Machine-learning estimates, not calculations

When a P4/mmm TaRu(101)/Pm$\bar{3}$m YAg(111) junction is calculated with ML-predicted r2SCAN+rVV10, the work of separation (WoS) is 3.03 J m⁻².
When a P2$_1$3 CoSi(111)/Fm$\bar{3}$m SrF$_2$(111) junction is calculated with ML-predicted r2SCAN+rVV10 (remark: this method failed a lab check: work of separation), the work of separation (WoS) is 0.55 J m⁻².
When Pmn21 Cu2MgSiSe4(010) on Pmn21 Ag3PS4(010) is calculated with ML-predicted r2SCAN+rVV10, the work of separation (WoS) is 0.69 J m⁻².
When Fm-3m Al(110) on Fm-3m SrF2(111) is calculated with ML-predicted r2SCAN+rVV10 (remark: this method failed a lab check: work of separation), the work of separation (WoS) is 0.44 J m⁻².
We ran ML-predicted r2SCAN+rVV10 on F-43m AlAs(110) on R-3m CdCN2(11-20) and found that its work of separation (WoS) is 1.42 J m⁻².
We ran ML-predicted r2SCAN+rVV10 on an I4$_1$md NbP(101)/Cmcm VB(111) junction and found that its work of separation (WoS) is 3.98 J m⁻².
We ran ML-predicted r2SCAN+rVV10 on a P4/mmm CuAu(101)/P6$_3$/mmc Hf(0001) junction and found that its work of separation (WoS) is 3.98 J m⁻².
When Im-3m V(111) on Fm-3m Pt(111) is calculated with ML-predicted r2SCAN+rVV10, the work of separation (WoS) is 5.71 J m⁻².
When a Fm$\bar{3}$m Cu(110)/Pm$\bar{3}$m Pd$_3$Sn(110) junction is calculated with ML-predicted r2SCAN+rVV10, the work of separation (WoS) is 3.18 J m⁻².
We ran ML-predicted r2SCAN+rVV10 on Fm-3m YP(100) on R-3m CaCN2(01-12) (remark: this method failed a lab check: work of separation) and found that its work of separation (WoS) is 0.6 J m⁻².
We ran ML-predicted r2SCAN+rVV10 on a Pnma FeB(110)/Fm$\bar{3}$m ThP(100) junction and found that its work of separation (WoS) is 2.07 J m⁻².
When a P4$_1$32 Ta$_3$Al$_2$C(110)/I4/mmm Pt$_2$Si(112) junction is calculated with ML-predicted r2SCAN+rVV10, the work of separation (WoS) is 4.09 J m⁻².
We ran ML-predicted r2SCAN+rVV10 on a P6$_3$/mmc Zr$_3$Al$_3$C$_5$(0001)/Fd$\bar{3}$m Pd$_{13}$Te$_3$(111) junction and found that its work of separation (WoS) is 3.57 J m⁻².
When the NaCl(110) (rock salt type)/Ce(111) interface is calculated with ML-predicted r2SCAN+rVV10 (remark: this method failed a lab check: a work of adhesion's change between two substrates), the interfacial cleavage energy is 0.76 J m⁻².
We ran ML-predicted r2SCAN+rVV10 on an I$\bar{4}$2m Cu$_2$ZnGeSe$_4$(001)/Pnma SrSnO$_3$(001) junction and found that its work of separation (WoS) is 0.79 J m⁻².
When P6/mmm YB2(10-11) on P3121 GeO2(10-11) is calculated with ML-predicted r2SCAN+rVV10 (remark: this method failed a lab check: work of separation), the work of separation (WoS) is 3.11 J m⁻².
When an Im$\bar{3}$m Ta(110)/Pnnm OsSb$_2$(110) junction is calculated with ML-predicted r2SCAN+rVV10 (remark: this method failed a lab check: work of separation), the work of separation (WoS) is 2.81 J m⁻².
When a P6$_3$/mmc Zr(10$\bar{1}$0)/R$\bar{3}$m KTbS$_2$(0001) junction is calculated with ML-predicted r2SCAN+rVV10 (remark: this method failed a lab check: work of separation), the work of separation (WoS) is 0.36 J m⁻².
We ran ML-predicted r2SCAN+rVV10 on an I4/mcm Ta$_2$Si(112)/Im$\bar{3}$m Li(111) junction and found that its work of separation (WoS) is 2.32 J m⁻².
We ran ML-predicted r2SCAN+rVV10 on a Pm$\bar{3}$n V$_3$Si(100)/F$\bar{4}$3m GaN(100) junction (remark: this method failed a lab check: work of separation) and found that its work of separation (WoS) is 5.1 J m⁻².
When Im-3m W(110) on C2/m Al2O3(100) is calculated with ML-predicted r2SCAN+rVV10 (remark: this method failed a lab check: work of separation), the work of separation (WoS) is 0.93 J m⁻².
When an Im$\bar{3}$m Fe(110)/Pm$\bar{3}$m TiIr$_3$(111) junction is calculated with ML-predicted r2SCAN+rVV10, the work of separation (WoS) is 5.15 J m⁻².
When a Fd$\bar{3}$m MgCu$_2$(111)/Pm$\bar{3}$m YZn(111) junction is calculated with ML-predicted r2SCAN+rVV10, the work of separation (WoS) is 3.32 J m⁻².
We ran ML-predicted r2SCAN+rVV10 on a P6/mmm AlB$_2$(0001)/Fd$\bar{3}$m Ti$_2$C(111) junction and found that its work of separation (WoS) is 7.07 J m⁻².